Machine-learning estimates (not first-principles results):

We ran ML-HSE06 on Bi6AgIn3Te14 (P3) and found that its estimated VBM–CBM gap is 1.0 eV.
We ran ML-HSE06 on BaGa2As2 (P2/m) and found that its estimated VBM–CBM gap is 0.7 eV.
We ran ML-HSE06 on Cs2NaScP2 (Ibam) and found that its estimated VBM–CBM gap is 2.0 eV.
When Cs2ZnSn (Cmcm) is calculated with ML-HSE06, the estimated VBM–CBM gap is 0.8 eV.
We ran ML-HSE06 on RaCaHf2S3O3 (P-1) and found that its estimated VBM–CBM gap is 3.3 eV.
When Ga3VO6 (P-1) is calculated with an ML model of an optimally tuned hybrid with spin-orbit coupling, the estimated VBM–CBM gap is 3.6 eV.
We ran ML-HSE06 with spin-orbit coupling on Na2Au3Bi5 (Cmc21) and found that its estimated VBM–CBM gap is 0.0 eV.
When Mg3Cu4Sn2HgSe10 (Cm) is calculated with ML-HSE06, the estimated VBM–CBM gap is 0.8 eV.
When Ag2PtO3 (I-4m2) is calculated with ML-HSE06, the estimated VBM–CBM gap is 1.3 eV.
We ran ML-HSE06 on O14H10N6 (P-1) and found that its estimated VBM–CBM gap is 4.5 eV.
We ran ML-HSE06 on ordered AlSb0.5P0.5 (I-42d) and found that its estimated VBM–CBM gap is 1.8 eV.
When Rb2MgGeSe4 (Fddd) is calculated with ML-HSE06, the estimated VBM–CBM gap is 2.9 eV.
When Ba24Pt3Ti20SiO72 (P3m1) is calculated with ML-HSE06, the estimated VBM–CBM gap is 3.6 eV.
We ran ML-HSE06 on LiLaSeS (Cc) and found that its estimated VBM–CBM gap is 2.7 eV.
We ran ML-HSE06 on La5ThNbO12 (P1) and found that its estimated VBM–CBM gap is 4.8 eV.
When BeZnCdTe3 (P21/c) is calculated with ML-HSE06, the estimated VBM–CBM gap is 2.5 eV.